Within ML-r2SCAN+U and HSE06, MgFe2GeO6 (R3) is found to have a static dielectric constant κ of 15.3.
Within ML-r2SCAN+rVV10, a rhombohedral SrBi₂SnS₆(0001) slab (R3, No. 146) is found to have a valence band maximum below the vacuum level of 5.78 eV.